Machine-learned estimates follow: all values approximate what the named method would give, and none is a calculation or measurement. Some random noise has been added.

The ML-estimated HSE06 value of the binding energy (positive if they attract) (between neutral defects) for a substitutional vanadium impurity paired with a substitutional Si impurity in diamond-cubic germanium (#227) is 0.1 eV.
The ML-estimated HSE06 number for the binding energy (positive if they attract) (between neutral defects) of N on Ge's site next to Sn on Si's site in zinc-blende SiGe (F-43m, an ordered alloy) is about 0.93 eV.
Q: What is the ML-estimated HSE06 vacancy-dopant cluster binding energy (amount by which the neutral cluster lies below all its isolated neutral parts) for a vacancy decorated with three Mg and one Se on adjacent substitutional sites in diamond-cubic Ge? A: 5.2 eV.
ML-estimated HSE06 predicts the sequential binding energy (energy with which the preformed neutral cluster holds one further neutral interstitial) for a single Cr interstitial attached to a vacancy whose nearest neighbours include four C in diamond cubic Si (Fd-3m) to be about 1.7 eV.
Here the stepwise interstitial binding energy for an interstitial Au atom attached to the dopant-decorated vacancy In2V in silicon (remark: all defects neutral) is given by ML-estimated HSE06 as 4.3 eV.
The ML-estimated HSE06 number for the pairing energy (energy cost of separating the pair) for neutral defects of As on Ge's site next to Cr on Si's site in zinc-blende SiGe (F-43m, an ordered alloy) is 1.96 eV.
Method: ML-estimated HSE06; property: association energy for neutral defects (energy cost of separating the pair); structure: Be on the Ge site neighboring W at an interstitial site in zinc blende SiGe (ordered alloy phase); value: 1.4 eV.
The ML-estimated HSE06 result for the incremental binding energy (separate cluster and interstitial minus the combined complex, all neutral) of the dopant-decorated vacancy As4V in diamond cubic Si (Fd$\bar{3}$m) with an extra S atom between lattice sites attached is 1.3 eV.
In the case of a W–Y defect pair (W(Si)–Y(Ge)) in zinc-blende SiGe (long-range-ordered alloy), the binding energy (positive if they attract) (between neutral defects) from ML-estimated HSE06 is 2.7 eV.
Method: ML-estimated HSE06; property: total cluster binding energy; structure: a dopant-vacancy complex of composition SbTe2V in diamond cubic Si (Fd-3m) (remark: all defects neutral); value: 7.35 eV.
ML-estimated HSE06 puts the association energy (neutral pair from neutral constituents, positive if bound) for the Cd(Ge)–Na(Si) complex in zinc-blende Si0.5Ge0.5 (No. 216, ordered alloy) at 1.72 eV.
What does ML-estimated HSE06 give for the interstitial binding energy (relative to the existing neutral cluster and a distant neutral interstitial, positive if bound) of W at an interstitial site attached to the vacancy-dopant cluster Te2V in Si? about 2.20 eV.
Estimated binding energy (positive if they attract) (between neutral defects) for Co_Si–Zr_Si in zinc-blende SiGe (ordered alloy phase) (ML-estimated HSE06): 0.9 eV.
Entry for a Cu substitutional on Si complexed with a Ba substitutional on Si in zinc blende Si0.5Ge0.5 (F-43m, an ordered alloy): ML-estimated HSE06 pairing energy (neutral defects, positive means attraction) = 1.11 eV.
System: a complex of one vacancy and two In and two Ge on adjoining lattice sites in silicon; functional: ML-estimated HSE06; total binding energy (neutral cluster relative to all its separate neutral parts, positive if bound): 4.3 eV.
If you need the stepwise interstitial binding energy for the Ti_i defect trapped by the dopant-decorated vacancy Sb3V in diamond cubic silicon (Fd-3m) (remark: all defects neutral), ML-estimated HSE06 gives 1.79 eV.
Turning to the defect in diamond-cubic Ge (Fd3̄m, cubic) made by adding the Ta_i defect to the Mg3V complex, the ML-estimated HSE06 neutral-interstitial binding energy amounts to 2.89 eV.
